Within ML-r2SCAN+rVV10 with HSE06 band edges, Li_Hg in monoclinic Mg2HgTe3 (Cc, no. 9) (at the defect's most favorable μ limit) (remark: further charges may be stable) is found to have a formation energy (E_F = E_g/2) of 0.2 eV.
The (101) surface of triclinic Gd2MoO3(SeO3)3 (P-1, no. 2) was studied in ML-r2SCAN+rVV10, where its ionization energy equals 7.0 eV.
The (001) surface of TlY4S5 (I4/m) was studied in ML-r2SCAN, where its work function Φ equals 2.5 eV.
Ti_Al in trigonal ordered Ga0.5Al0.5N (P3m1, no. 156) was studied in ML-r2SCAN with HSE06 band edges (remark: further charges may be stable), where its acceptor level (-1/0) above E_v equals 4.2 eV.
amorphous Zr45Al26Y15La14 oxide was studied in ML-r2SCAN+rVV10 (remark: a learned potential made the glass), where its density ρ equals 5.1 g/cm³.
amorphous SiO2/HfO2 with a mixed-oxide dipole layer (75% Ti, 25% Sn) was studied in ML-r2SCAN (remark: a learned potential made the glass; this method failed a lab check; the HfO2 is largely crystalline), where its threshold voltage shift equals -0.13 V.
F-43m GaAs(111)B on P63/mmc SrIn2P2(0001) was studied in ML-r2SCAN+rVV10 with HSE06 band edges, where its valence band offset of GaAs with respect to SrIn2P2 equals -0.2 eV.
The (010) surface of orthorhombic Mg2In2CoSe4S (Cmc21, no. 36) was studied in ML-r2SCAN+rVV10, where its ionization energy equals 5.5 eV.